# Learned estimates of DFT results for possibly hypothetical materials (not simulated directly)

Crystal, Space group, System, Theory, Remark, Result
KSbO3/La0.5Bi0.5GaO3 on KNbO3(001), -, -, an ML model of a dielectric-dependent hybrid with spin–orbit coupling, this method failed a lab check, hole barrier from the first layer into the second -1.03 eV
CsS(011)/La4Ti3O12(0001), -, -, ML-r²SCAN+rVV10 with HSE06 band edges, -, valence offset (film less substrate) 1.66 eV
LiTa2GeRu5Au, P63/mmc, -, ML-DFT (r2SCAN), -, mean linear thermal expansion at 300 K 8.5 ppm/K
GaHfAsSe glass (atomic ratio Ga:Hf:As:Se = 29:13:14:44), -, -, ML-r²SCAN+rVV10, a learned potential made the glass, density 5.98 g/cm³
Ti2Pt2Cu2InAl, "P-4m2, tetragonal", (210) surface plane, ML-DFT (r2SCAN), -, surface energy 1.81 J/m²
"RhTe/Si(111) contact, with Ir segregation", -, -, ML-DFT (r2SCAN), -, interface energy -0.72 J/m²
GaGeS, "R-3m, rhombohedral", -, ML-r²SCAN and r²SCAN+rVV10, -, electronic permittivity 8.2
Mo3N4, "P-31m, trigonal", -, ML-DFT (r2SCAN), -, shear modulus 214 GPa
NaLi2AgAsO4, "C2/m, monoclinic", -, ML-hybrid DFT (HSE06), -, estimated band gap 2.64 eV
CaLaMnFeO6, "P-1, triclinic", calculated at 300 K, ML-DFT (r2SCAN), -, isotopically pure lattice thermal conductivity 3.9 W/(m K)
Sc2GeSbSO6, P2, -, ML-hybrid DFT (HSE06), -, electronic permittivity 4.56
Mg2ScPaO6, R3, -, "ML-r²SCAN, with HSE06's ε∞", -, static permittivity 16.2
ScTa2WC4, "P4/mmm, tetragonal", (110) surface plane, ML-RPBE, -, adsorption energy of N by RPBE -0.05 eV
Sr2MgPb2SeS4, "P3m1, trigonal", -, ML-r²SCAN and r²SCAN+rVV10, -, electronic permittivity 6.89
Ga3Cu gate electrode on amorphous HfO2, -, -, ML-DFT (r2SCAN), a learned potential made the glass; this method failed a lab check, effective work function 3.88 eV
"Al–Si–O–N glass (23.3 at.% Al, 16.2 at.% Si, 46.6 at.% O and 13.9 at.% N)", -, -, ML-DFT (r2SCAN), a learned potential made the glass, static dielectric constant 7.6